Estimated by a model fitted to DFT

crystal, method, remark, result
CaCd₂As₂ (101̄1) [P3̄m1]/SrAgP (101̄0) [P6₃/mmc], estimated r2SCAN+rVV10, -, separation work 0.8 J/m^2
R3m NiS(02-21) on Pm-3n Mo3Ge(100), estimated r2SCAN+rVV10, -, separation work 3.3 J/m^2
PtCoO₂ (011̄2) [R3̄m]/ScPtSb (110) [F4̄3m], estimated r2SCAN+rVV10, this method failed a lab check: work of separation, separation work 2.8 J/m^2
NbN (101̄0) [P6̄m2]/VB (010) [Cmcm], estimated r2SCAN+rVV10, -, separation work 5.4 J/m^2
BaPd (111) [Cmcm]/TbMg (100) [Pm3̄m], estimated r2SCAN+rVV10, -, separation work 1.7 J/m^2
TaS₂ (0001) [P6₃/mmc]/Cu₂ZnGeTe₄ (001) [I4̄], estimated r2SCAN+rVV10, this method failed a lab check: work of separation, separation work 0.4 J/m^2
PtCoO₂ (0001) [R3̄m]/BaSnO₃ (100) [Pm3̄m], estimated r2SCAN+rVV10, this method failed a lab check: work of separation, separation work 3.5 J/m^2
interface between Al₃Sc (111) and NaF (001) (rock salt structure), estimated r2SCAN+rVV10, this method failed a lab check: a work of adhesion's change between two substrates, ideal work of separation (W_sep) 0.4 J/m^2
SrPd₂ (110) [Fd3̄m]/ZrMo₂ (110) [Fd3̄m], estimated r2SCAN+rVV10, -, separation work 4 J/m^2
Fm-3m Pd(110) on P42/mnm RuO2(101), estimated r2SCAN+rVV10, -, separation work 2 J/m^2
PdGe (101) [Pnma]/Pt (111) [Fm3̄m], estimated r2SCAN+rVV10, -, separation work 3.6 J/m^2
TaC (100) [Fm3̄m]/NdSb (100) [Fm3̄m], estimated r2SCAN+rVV10, -, separation work 1.3 J/m^2
Os (101̄0) [P6₃/mmc]/CuGaSe₂ (101) [I4̄2d], estimated r2SCAN+rVV10, this method failed a lab check: work of separation, separation work 2.1 J/m^2
I4/mmm TiAl3(112) on Fd-3m Si(110), estimated r2SCAN+rVV10, this method failed a lab check: work of separation, separation work 2.6 J/m^2
WC (101̄1) [P6̄m2]/NbIr (110) [P4/mmm], estimated r2SCAN+rVV10, -, separation work 5.4 J/m^2
Th (111) [Fm3̄m]/Pt (110) [Fm3̄m], estimated r2SCAN+rVV10, -, separation work 5.6 J/m^2
Pa (110) [I4/mmm]/FeAl₆ (001) [Cmcm], estimated r2SCAN+rVV10, -, separation work 3.2 J/m^2
P42/mnm MgF2(110) on P213 FeSi(100), estimated r2SCAN+rVV10, -, separation work 0.7 J/m^2